None of the values below was calculated or measured; each is a machine-learned estimate of what the named method would yield. Some random noise has been added.

Entry for a single molybdenum interstitial at the interface of Al₂O₃ on Si (100) (remark: an idealized interface; a learned potential made the glass): estimated r2SCAN segregation energy (energy change on moving the dopant from inside the semiconductor to its most stable interface site) = about 0.1 eV.
In the case of the phosphorus-on-Ge substitution at the junction of La (fcc) and Ge (100) (remark: an idealized interface), the bulk-to-interface segregation energy from estimated r2SCAN is -3.2 eV.
If you need the minimum segregation energy (interface minus semiconductor interior, at the most favourable site) for the LaIr₂ (relaxed from COD 2310884)/SiGe (100) heterointerface hosting the O_i defect (remark: an idealized interface), estimated r2SCAN gives -2.7 eV.
Result for tin on the Si sublattice at the interface of Si (110) with an overlayer of CuS₂ (remark: an idealized interface), estimated r2SCAN level, segregation energy (energy change on moving the dopant from inside the semiconductor to its most stable interface site): 0.1 eV.
System: platinum at an interstitial site sitting between the Y₀.₈Sr₀.₂O₁.₄ film and the Si (100) surface (remark: an idealized interface; a learned potential made the glass); functional: estimated r2SCAN; interfacial dopant segregation energy: 0.1 eV.
Next is the sulfur-on-Ge substitution where Rh₂Sn (relaxed from COD 1522864) meets Ge (100) (remark: an idealized interface), where estimated r2SCAN puts the solute segregation energy (energy with the dopant at its preferred interface site less that with it in the semiconductor) at -1.72 eV.
Question: For an extra palladium atom between lattice sites in the interfacial region of Ti₃Sb/SiGe (100) (remark: an idealized interface), what is the best-site segregation energy in estimated r2SCAN? Answer: -1.77 eV.
Going by estimated r2SCAN, the segregation energy (dopant energy at the best interface site minus that inside the semiconductor) for tellurium occupying one Si site located at the Si (100)/Y₂Au boundary (remark: an idealized interface) should be -3.8 eV.
Here the dopant segregation energy (best interface site relative to the semiconductor interior, negative if the interface is preferred) for a single aluminum interstitial located at the Si (110)/Hf boundary (remark: an idealized interface) is given by estimated r2SCAN as -2.8 eV.
Our estimated r2SCAN estimate of the segregation energy (energy change on moving the dopant from inside the semiconductor to its most stable interface site) for the fluorine interstitial sitting between the ZrGe film and the Ge (110) surface (remark: an idealized interface) is -1.55 eV.
In the case of one hydrogen atom in an interstitial position at the buried interface of Nb₂O₅-covered Si (100) (remark: an idealized interface; a learned potential made the glass), the dopant segregation energy from estimated r2SCAN is about -1.7 eV.
We consider the TiPt₃/Si (110) interface with substitutional indium (remark: an idealized interface), for which the estimated r2SCAN interfacial segregation energy is -1.19 eV.
Question: For substitutional aluminum at the plane of contact between YGe and Si (110) (remark: an idealized interface), what is the interfacial segregation energy (energy at the preferred interface site, taking the semiconductor interior as zero) in estimated r2SCAN? Answer: -1.2 eV.
Our estimated r2SCAN estimate of the segregation energy (negative when the best interface site is more stable than a site inside the semiconductor) for the F_i defect at the plane of contact between Tl and Si (100) (remark: an idealized interface) is -2.06 eV.
Next is an interstitial hafnium atom sitting between the PrYO₃ film and the Ge (100) surface (remark: an idealized interface; a learned potential made the glass), where estimated r2SCAN puts the interfacial segregation energy at -4.5 eV.
As for bismuth at a site normally held by Si sitting between the VRh₃ film and the Si (111) surface (remark: an idealized interface), the segregation energy per dopant atom with estimated r2SCAN comes out at -0.9 eV.
